These calculated values have been blurred a little, so none is exact

With approximate HSE, we obtain for P on Si's site next to a vacancy of Zr in ZrSiO4 (space group I41/amd) (remark: P_Si–v_Zr can rearrange into a lower defect; v_Zr(-4) may not be converged) a complex binding energy (P_Si¹⁺ + V_Zr⁴⁻ → (P_Si–V_Zr)³⁻, > 0 is attractive) of 1.6 eV.
With approximate HSE, we obtain for a vacancy–F defect pair (V_La–F_O) in hexagonal La2O3 (remark: the host may rearrange around F_O–v_La(+1); F_O–v_La can rearrange into a lower defect; the host may rearrange around v_La(0)) a complex binding energy (F_O¹⁺ + V_La⁰ → (F_O–V_La)¹⁺, > 0 is attractive) of 0.24 eV.
Calculations on an O–Mg defect pair (O_i–Mg_Si) in 4H-SiC with approximate HSE yield an E(1+/0) - E_VBM of -0.04 eV.
With approximate HSE, we obtain for Mg on Hf's site next to a vacancy of O in HfZrO4 (space group Pc) (an ordered alloy) a complex binding energy (Mg_Hf²⁻ + V_O²⁺ → (Mg_Hf–V_O)⁰, > 0 is attractive) of 1.57 eV.
With approximate HSE, we obtain for a H–Be defect pair (H_i–Be_C) in cubic C (space group Fd-3m, cubic) (remark: at or just beyond a band edge in HSE06) an E(1+/0) - E_VBM of -0.54 eV.
With approximate HSE, we obtain for a Mg–B defect pair (Mg_Si–B_Si) in α-quartz SiO2 an E(0/1-) - E_VBM of 3.17 eV.
With approximate HSE, we obtain for a vacancy of Al next to interstitial H in alpha-Al2O3 (space group R-3c) (remark: v_Al can rearrange into a lower defect) a complex binding energy (V_Al²⁻ + H_i¹⁺ → (V_Al–H_i)¹⁻, > 0 is attractive) of 2.62 eV.
With approximate HSE, we obtain for Al on Zn's site next to interstitial F in InGaZnO4 (space group P2/m) (an ordered alloy) (remark: F_i can rearrange into a lower defect) a complex binding energy (Fermi energy at mid-gap, > 0 is attractive) of 0.75 eV.
Calculations on Sc on Hf's site next to Ta on Hf's site in HfO2 (space group Pca21) with approximate HSE yield a complex binding energy (Sc_Hf⁰ + Ta_Hf¹⁺ → (Sc_Hf–Ta_Hf)¹⁺, > 0 is attractive) of 0.1 eV.
Calculations on a vacancy–Ti defect pair (V_O–Ti_Ga) in monoclinic Ga2O3 with approximate HSE yield a complex binding energy (Fermi level at the host's own trapped hole's level, > 0 is attractive) of -0.56 eV.
With approximate HSE, we obtain for a Si–N defect pair (Si_Zr–N_O) in monoclinic ZrO2 (space group P21/c, monoclinic) an E(3+/2+) - E_VBM of 2.09 eV.
With approximate r²SCAN, we obtain for interstitial vanadium diffusion in rhombohedral TaLiO3 (+5 charge state) (remark: The lowest form's or the saddle's largest moves, in the smaller cell and then in HSE06, add up to over 0.8 Å, so HSE06's value is less sure) an energy barrier for three-dimensional migration of 2.99 eV.
Calculations on a H–vacancy defect pair (H_i–V_S) in 2H-MoS2 (space group P63/mmc, hexagonal) with approximate HSE yield an E(0/1-) - E_VBM of 0.36 eV.
Calculations on Ge on Si's site next to Te on Si's site in diamond cubic Si (space group Fd-3m) with approximate HSE yield a complex binding energy (Ge_Si⁰ + Te_Si¹⁺ → (Ge_Si–Te_Si)¹⁺, > 0 is attractive) of -0.11 eV.
With approximate r²SCAN, we obtain for migration of the C_O–V_O pair in MgO (neutral, unpaired electrons: 2) (remark: If the spin changes on the way, to 0 unpaired electrons, the barrier in r2SCAN could be as low as 3.45 eV; If the spin changes on the way, to 0 unpaired electrons, the barrier in HSE06 could be as low as 3.22 eV) an energy barrier for three-dimensional migration of 4.39 eV.
With approximate HSE, we obtain for a N–Mg defect pair (N_O–Mg_Sc) in cubic Sc2O3 (space group Ia-3, cubic) an E_CBM - E(2+/1+) of 3.9 eV.
With approximate HSE, we obtain for Al on Si's site next to C on Si's site in beta-Si3N4 (space group P63/m) a complex binding energy (Fermi energy at mid-gap, > 0 is attractive) of 0.2 eV.
With approximate HSE, we obtain for C on P's site next to Cd on In's site in zinc-blende InP (space group F-43m) (remark: C_P–Cd_In can rearrange into a lower defect) a complex binding energy (C_P¹⁻ + Cd_In¹⁻ → (C_P–Cd_In)²⁻, > 0 is attractive) of -0.78 eV.
With approximate HSE, we obtain for a vacancy–La defect pair (V_Ca–La_Ca) in fluorite CaF2 (remark: the host may rearrange around La_Ca–v_Ca(+1)) an E(1+/0) - E_VBM of 1.63 eV.
With approximate HSE, we obtain for a P–As defect pair (P_Te–As_Te) in CdTe (remark: a lower state of As_Te–P_Te(+1) may be missing) an E(1+/2-) - E_VBM of 0.33 eV.
With approximate HSE, we obtain for a S–Ge defect pair (S_N–Ge_Al) in AlN an E(1-/2-) - E_VBM of 5.16 eV.
With approximate HSE, we obtain for a vacancy–Nb defect pair (V_Ti–Nb_Ti) in tetragonal TiSrO3 (remark: sensitive to the host's soft mode; the perfect host can distort, which the reference lacks; Nb_Ti–v_Ti can rearrange into a lower defect; v_Ti can rearrange into a lower defect) a complex binding energy (Nb_Ti¹⁺ + V_Ti⁴⁻ → (Nb_Ti–V_Ti)³⁻, > 0 is attractive) of -0.05 eV.
Calculations on P on Ge's site next to interstitial H in zinc-blende SiGe (space group F-43m) (an ordered alloy) with approximate HSE yield a complex binding energy (P_Ge¹⁺ + H_i¹⁻ → (P_Ge–H_i)⁰, > 0 is attractive) of 0.91 eV.
Calculations on interstitial Si (Si_i) diffusion in orthorhombic YF3 (neutral) with approximate r²SCAN yield a migration barrier along [0 1 0] of 0.18 eV.